ML estimates (not first-principles results):

[ML-r²SCAN+rVV10] PtIn2(110)/Bi2S3(100) stack (remark: this method failed a lab check): work of separation = 0.6 J/m²
[ML-r²SCAN+rVV10] PdCu3(110)/Ba3SiO5(001) stack, fit 3 (remark: this method failed a lab check): work of separation = 1.2 J/m²
[ML-r²SCAN+rVV10] NaInSe2(10-14)/BaSnO3(110) stack, fit 2 (remark: this method failed a lab check): work of separation = 0.7 J/m²
[ML-r²SCAN+rVV10] MgAu(100)/PbS(110) stack (remark: this method failed a lab check): work of separation = 1.1 J/m²
[ML-r²SCAN+rVV10] Bi2Al4O9(100)/IrO2(110) stack (remark: this method failed a lab check): work of separation = 1.1 J/m²
[ML-r²SCAN+rVV10] PdSb2(111)/Sc3InN(110) stack (remark: this method failed a lab check): work of separation = 2.6 J/m²
[ML-r²SCAN+rVV10] Bi2Se3(0001)/FePd(101) stack (remark: this method failed a lab check): work of separation = 1.5 J/m²
[ML-r²SCAN+rVV10] Pt2Si(112)/IrO2(110) stack (remark: this method failed a lab check): work of separation = 2.3 J/m²
[ML-r²SCAN+rVV10] P-4m2 Si3Ge(112) [diamond structure (110)] on Fd-3m Ca2Nb2O7(110) (remark: this method failed a lab check): work of separation = 1.1 J/m²
[ML-r²SCAN+rVV10] AlInP2(112) [zincblende (110)]/InNbO4(010) stack (remark: this method failed a lab check): work of separation = 1.1 J/m²
[ML-r²SCAN+rVV10] CdP2(100)/TiC(100) stack (remark: this method failed a lab check): work of separation = 1.0 J/m²
[ML-r²SCAN+rVV10] MoSi2(110)/SrO(100) stack, fit 2 (remark: this method failed a lab check): work of separation = 0.9 J/m²
[ML-r²SCAN+rVV10] R-3m Bi2Se3(0001) on Pnma LaYO3(110) (remark: this method failed a lab check): work of separation = 0.4 J/m²
[ML-r²SCAN+rVV10] In2Ge2O7(111)/CaS(100) stack, fit 2 (remark: this method failed a lab check): work of separation = 1.1 J/m²
[ML-r²SCAN+rVV10] Co2Al9(001)/GdGaO3(001) stack (remark: this method failed a lab check): work of separation = 2.2 J/m²
[ML-r²SCAN+rVV10] Ir(111)/InSb(111)A stack (remark: this method failed a lab check): work of separation = 2.5 J/m²
[ML-r²SCAN+rVV10] SiC(110) [F-43m]/ScAlN2(100) [wurtzite (11-20)] stack, fit 2 (remark: this method failed a lab check): work of separation = 2.7 J/m²
[ML-r²SCAN+rVV10] R-3m NaTmS2(10-14) on P-3m1 CaZn2P2(0001) (remark: this method failed a lab check): work of separation = 0.9 J/m²
[ML-r²SCAN+rVV10] P4/mmm PdHg(101) on Fddd TiGe2(111) (remark: this method failed a lab check): work of separation = 1.8 J/m²
[ML-r²SCAN+rVV10] Au(111)/TiPtGe(110) stack (remark: this method failed a lab check): work of separation = 2.7 J/m²
[ML-r²SCAN+rVV10] Cr2AlC(10-10)/cubic ZrO2(111) stack (remark: this method failed a lab check): work of separation = 1.0 J/m²
[ML-r²SCAN+rVV10] P63/mmc Ti(10-10) on Fm-3m CoSi2(111) (remark: this method failed a lab check): work of separation = 4.4 J/m²
[ML-r²SCAN+rVV10] Zr(0001)/KAgO(110) stack (remark: this method failed a lab check): work of separation = 3.0 J/m²
[ML-r²SCAN+rVV10] Pa-3 SrN2O6(100) on Fm-3m CaSe(100) (remark: this method failed a lab check): work of separation = 0.3 J/m²
[ML-r²SCAN+rVV10] TaIr3(100)/V3Te4(11-20) [R-3] stack (remark: this method failed a lab check): work of separation = 2.7 J/m²
[ML-r²SCAN+rVV10] Li2S(111)/Bi2TeO6(010) stack (remark: this method failed a lab check): work of separation = 1.1 J/m²
[ML-r²SCAN+rVV10] Ba3W2O9(11-20)/BaMg2Bi2(0001) stack (remark: this method failed a lab check): work of separation = 0.7 J/m²
[ML-r²SCAN+rVV10] FePt(001)/Sb2Te3(0001) stack (remark: this method failed a lab check): work of separation = 1.8 J/m²
[ML-r²SCAN+rVV10] NaF(100)/AuSn(10-10) stack, fit 2 (remark: this method failed a lab check): work of separation = 0.3 J/m²
[ML-r²SCAN+rVV10] PbTe(110)/BiAlO3(11-20) stack (remark: this method failed a lab check): work of separation = 0.7 J/m²
[ML-r²SCAN+rVV10] HfSi2(021)/Ti2N(110) stack (remark: this method failed a lab check): work of separation = 3.7 J/m²
[ML-r²SCAN+rVV10] HoMg(110)/PdSe2(001) stack (remark: this method failed a lab check): work of separation = 2.7 J/m²